Calculated results with some random noise added

* o-HfO2 [Pca21], Ti at a site normally held by Hf and one O atom in an interstitial position side by side: approximate HSE06 E_C − ε(0/-2) 3 eV
* hexagonal La2O3, Hf in place of one La atom paired with N at an O site: approximate HSE06 (remark: a level of Hf_La–N_O(-1) may be missing) transition level below conduction band (0/-1) 0 eV
* 4H-SiC, C vacancy: approximate HSE06 transition level below conduction band (+2/+1) 1.5 eV